Estimated by a model fitted to DFT

Calculations on P-3m1 HfSe2 (0001) with a Fm-3m Ag (100) overlayer with estimated r2SCAN+rVV10 (remark: this method failed a lab check: work of separation) yield a work of separation of 0.78 J/m².
Calculations on P63/mmc MoS2 (0001) with a P-3m1 Ge2As2Te5 (0001) overlayer with estimated r2SCAN+rVV10 yield a work of separation of 0.3 J/m².